{"compound": "VCoZnMn", "space_group": "I-4m2", "method": "ML-DFT (r2SCAN)", "plasma energy ħω_p [eV]": 2.92}
{"compound": "amorphous Si60Na23Mg17 oxynitride with 35% N", "method": "ML-DFT (r2SCAN)", "remark": "a learned potential made the glass", "ε_s": 7.42}
{"compound": "film of ZrRu2 on CdS(0001)", "method": "ML-DFT (r2SCAN)", "interfacial energy [J/m2]": -0.29}
{"compound": "(001)-oriented Rh2Sc surface", "space_group": "I4/mmm, tetragonal", "method": "an ML model of the study of adsorption in HSE06 (starting from r2SCAN's structures)", "adsorption energy E_ads of OH calculated with the HSE06 hybrid functional [eV]": -0.59}
{"compound": "AlSiO3", "space_group": "P-31m, trigonal", "system": "chlorine replacing oxygen", "method": "ML-r2SCAN with HSE06 band edges", "remark": "further charges may be stable", "trap level E_t − E_v (0/-) [eV]": 4.98}
{"compound": "(001)-oriented SnIn2Ta5 surface", "space_group": "Fmmm, orthorhombic", "method": "ML-RPBE", "RPBE adsorption energy of O [eV]": -1.85}
{"compound": "(010)-oriented FeIn2N3 surface", "space_group": "Cmc2_1, orthorhombic", "method": "ML-DFT (r2SCAN)", "ionisation energy [eV]": 4.98}
{"compound": "GaAsP (P fraction 0.375)/Hg0.0625Zn0.9375Se0.875Te0.125 heterojunction, pseudomorphic on In0.625Al0.375P(001)", "method": "ML-HSE06 + spin-orbit coupling", "remark": "this method failed a lab check", "conduction band lineup (Hg0.0625Zn0.9375Se0.875Te0.125 measured from GaAs0.625P0.375) [eV]": -0.10}
{"compound": "film of YIr on Cd2SeTe(001)", "method": "ML-r2SCAN with HSE06 band edges", "remark": "this method failed a lab check", "n-type barrier height [eV]": -0.23}
{"compound": "largely disordered PbW in contact with a-Al2O3", "method": "ML-DFT (r2SCAN)", "remark": "a learned potential made the glass; this method failed a lab check", "WF_eff [eV]": 4.12}
{"compound": "ScRhAs", "space_group": "P-62m", "method": "ML-DFT (PBEsol)", "bulk modulus K [GPa]": 162}
{"compound": "amorphous Si66Al22Li12 oxide", "method": "ML-r2SCAN+rVV10", "remark": "a learned potential made the glass", "elastic modulus (E) [GPa]": 73}